Pb2GaSbO6 (space group R3) by ML-DFT (r2SCAN) → static dielectric constant κ 33.3
Cd3MnO2(BO3)2 (space group C2/m) by ML-r2SCAN+U and HSE06 → static dielectric constant κ 12.3
iridium bismuth iodide (IrBi4I2) (space group C2/m) by ML-r2SCAN and r2SCAN+rVV10 → static dielectric constant κ 19.3
AgC6F5 (space group P-1) by ML-r2SCAN and r2SCAN+rVV10 → static dielectric constant κ 3.74
barium chromium tantalum sulfide (Ba2CrTaS6) (space group C2/m) by ML-r2SCAN and HSE06 → static dielectric constant κ 39.9
KYP2O7 (space group P3m1) by ML-r2SCAN and r2SCAN+rVV10 → static dielectric constant κ 6.9
F2NAt (space group Fd-3m) by ML-DFT (r2SCAN) → static dielectric constant κ 16.7
C14H18O2 (space group Cm) by ML-DFT (r2SCAN) → static dielectric constant κ 3.62
C2H4Cl2Pt (space group P-1) by ML-r2SCAN and r2SCAN+rVV10 → static dielectric constant κ 3.88
Sr2(Se2S5)(SeS3) (space group P-1) by ML-DFT (r2SCAN) → static dielectric constant κ 9.2
La2Ce2LuV6BiO24 (space group Cm) by ML-DFT (r2SCAN) → static dielectric constant κ 18.9
HgPS3F6 (space group C2/m) by ML-r2SCAN and r2SCAN+rVV10 → static dielectric constant κ 6.55